Machine-learning estimates, not calculations

- P-6m2 WC (10-11)/Pm-3m RbAu (110) junction: surrogate r2SCAN+rVV10 (remark: this method failed a lab check: work of separation) ideal work of separation 1.35 J m-2
- R-3c Cr2O3 (01-12)/Pnnm FeP2 (010) junction: surrogate r2SCAN+rVV10 ideal work of separation 1.67 J m-2
- Fm-3m Fe3Al (100)/Fm-3m MgO (100) junction: surrogate r2SCAN+rVV10 (remark: this method failed a lab check: work of separation) ideal work of separation 1.82 J m-2
- C2/c BiVO4(010) on P63/mmc Li3As(0001): surrogate r2SCAN+rVV10 ideal work of separation 1.05 J m-2
- P63/mmc Be (0001)/Cccm SrGa2Te4 (010) junction: surrogate r2SCAN+rVV10 (remark: this method failed a lab check: work of separation) ideal work of separation 0.49 J m-2
- I4/mcm Zr2Si (101)/Fm-3m Ar (111) junction: surrogate r2SCAN+rVV10 (remark: this method failed a lab check: work of separation) ideal work of separation 0.18 J m-2
- Pm-3m LaPb3 (111)/Pm-3m TiTc (111) junction: surrogate r2SCAN+rVV10 ideal work of separation 2.48 J m-2
- R-3m PdCoO2 (01-12)/P-3m1 Ta2C (0001) junction: surrogate r2SCAN+rVV10 ideal work of separation 4.16 J m-2